Estimates, from a fitted model

# ML-estimated band-gap energy [eV]; ML-estimated polycrystalline bulk modulus [GPa]
Be6MoAs6: 0.9 100
CeYS3: 1.4 80
Sr3Y2Cu2S2O5: 3.1 90
Zn2In2O7 (Imma): 3.2 170
SiIn: 0.57 59
SrHg0.25Cd0.75GeSe4 (No. 40): 2.4 36
Ca3TeO6: 4.2 130
Ca2CoAg2(SeO)2: 1.6 68